Estimates from a network trained on simulations for possibly hypothetical materials (not simulated directly).

We ran ML-r2SCAN on YGe2Si6O in R-3m and found that its mh is 0.37 mₑ. We ran ML-r2SCAN on WPdSrO6 in P312 and found that its mh is 3.16 mₑ. We ran ML-r2SCAN, averaged at 300 K, over all directions on InTlSiSe4 in I-4 and found that its ⟨mh*⟩ is 1.21 mₑ. When FrHg2F5 in I4/mmm is calculated with ML-r2SCAN+rVV10, the mh is 1.69 mₑ.